Approximate values: calculated results with some random noise added.

In approximate r²SCAN, the 2D migration barrier in the (0 0 1) plane associated with diffusion of interstitial silicon in bulk 2H-WSe2 (P63/mmc, No. 194, charge state +2) is about 0.8 eV.
In the case of vacancy-mediated nitrogen diffusion on the oxygen sublattice in anatase TiO2 (I41/amd, No. 141, charge state +1) (remark: The lowest form's or the saddle's largest moves, in the smaller cell and then in HSE06, add up to over 0.8 Å, so HSE06's value is less sure), the energy barrier for migration along [0 1 0] from approximate r²SCAN is 1.92 eV.
The approximate r²SCAN data give the E_m (3D) for vacancy-mediated titanium diffusion on the gold sublattice in fcc Au (Fm-3m, No. 225) as about 1.16 eV.
Turning to Hf migration by the interstitial mechanism in ZrO2 (P21/c, monoclinic, charge +4), the approximate HSE06 energy barrier for migration along [1 0 0] amounts to 2.2 eV.
This section concerns vacancy-mediated silicon diffusion on the yttrium sublattice in rhombohedral YOF (R-3m, No. 166, charge state -2), whose 2D migration barrier in the (0 0 1) plane in approximate r²SCAN is about 2.98 eV.
For vacancy-mediated indium diffusion on the silicon sublattice in diamond-cubic Si (Fd-3m, No. 227, charge state 0, unpaired electrons: 1), the E_m (3D) at the approximate r²SCAN level of theory is about 2.38 eV.
Approximate r²SCAN | diffusion of interstitial calcium in wurtzite AlN (P63mc, No. 186, charge state +2) | 2D migration barrier in the (0 0 1) plane | 0.8 eV
The 2D migration barrier in the (0 0 1) plane obtained with approximate r²SCAN for Be migration by the interstitial mechanism in MoS2 (P63/mmc, bulk 2H, charge +2) is 0.42 eV.
[approximate r²SCAN] The E_m (3D) for vacancy-mediated silver diffusion on the ruthenium sublattice in hcp Ru (P63/mmc, No. 194) is about 2.32 eV.
The E_m (3D) obtained with approximate r²SCAN for vacancy-mediated lanthanum diffusion on the boron sublattice in zincblende BN (F-43m, No. 216, charge state -3) is about 4.87 eV.
Evaluating the E_m (3D) for diffusion of interstitial chlorine in zincblende AlAs (F-43m, No. 216, charge state +1) with approximate r²SCAN gives 1.3 eV.
